At the ML-r2SCAN level, Nb2 V1 (space group I4/mmm, No. 139) shows a R at λ = 633 nm of 58.8 %.
According to ML-r2SCAN, Ca2Ni6RhSb (space group C2/m) has a R at λ = 633 nm of 61.1 %.
At the ML-r2SCAN+rVV10 level, Co1 In6 S2 (space group P-62m, No. 189) shows a R at λ = 633 nm of 56.2 %.
According to ML-r2SCAN, YGe4Ni2 (space group P42/mnm) has a R at λ = 633 nm of 60.8 %.
At the ML-r2SCAN level, Nb3Zn2Sn (space group Cmmm) shows a R at λ = 633 nm of 51.9 %.
At the ML-r2SCAN level, AlAg3 (space group C2/m) shows a R at λ = 633 nm of 72.2 %.
At the ML-r2SCAN level, Al5 Ca24 In10 Sc16 (space group Immm, No. 71) shows a R at λ = 633 nm of 58.1 %.
According to ML-r2SCAN, Cu1 Mg4 Pt1 Y3 (space group Imm2, No. 44) has a R at λ = 633 nm of 63.8 %.